Machine-learning estimates, not calculations

- rhombohedral NaYS₂(0001) deposited on tetragonal AgAuF₄(112): surrogate r²SCAN+rVV10 work of separation per unit area 0.74 J/m^2
- cubic ErMg(110) deposited on cubic NdTe(100): surrogate r²SCAN+rVV10 work of separation per unit area 1.38 J/m^2
- cubic ErMg(100) deposited on cubic Ho₂O₃(100): surrogate r²SCAN+rVV10 (remark: this method failed a lab check: work of separation) work of separation per unit area 2.62 J/m^2
- hexagonal NbSe₂(0001) deposited on tetragonal SrNb₄O₆(001): surrogate r²SCAN+rVV10 work of separation per unit area 1.49 J/m^2
- cubic LaMg₃(111) deposited on monoclinic Sc₂Si₂O₇(110): surrogate r²SCAN+rVV10 (remark: this method failed a lab check: work of separation) work of separation per unit area 1.07 J/m^2
- Al₃Sc(111) in contact with C40-type NbSi₂(0001): surrogate r²SCAN+rVV10 (remark: this method has passed no lab check, and failed one on pairs that react) interface separation energy 3.22 J/m^2
- P4/mmm Ba2Nb5O9(001) on Fm-3m VN(100): surrogate r²SCAN+rVV10 work of separation per unit area 2.06 J/m^2
- orthorhombic NiGe(001) deposited on cubic TmMg(110): surrogate r²SCAN+rVV10 work of separation per unit area 2.99 J/m^2
- I4/mmm MoSi2(001) on Fd-3m LuRh2(100): surrogate r²SCAN+rVV10 work of separation per unit area 4.17 J/m^2
- orthorhombic ZrSi(001) deposited on cubic SrHg(100): surrogate r²SCAN+rVV10 work of separation per unit area 1.63 J/m^2
- F-43m ZnSe(100) on Fm-3m BaTe(100): surrogate r²SCAN+rVV10 work of separation per unit area 0.57 J/m^2
- Pnma Fe3C(010) on P6/mmm TaB2(0001): surrogate r²SCAN+rVV10 work of separation per unit area 5.05 J/m^2
- cubic YSe(100) deposited on hexagonal CaIn₂P₂(0001): surrogate r²SCAN+rVV10 (remark: this method failed a lab check: work of separation) work of separation per unit area 1.33 J/m^2
- cubic Fe(100) deposited on rhombohedral Bi(01-15): surrogate r²SCAN+rVV10 work of separation per unit area 1.96 J/m^2
- cubic K₃OI(100) deposited on orthorhombic Ca₃Ti₂O₇(100): surrogate r²SCAN+rVV10 work of separation per unit area 1.13 J/m^2
- cubic Mo₃Ge(111) deposited on monoclinic MnPS₃(001): surrogate r²SCAN+rVV10 (remark: this method failed a lab check: work of separation) work of separation per unit area 2 J/m^2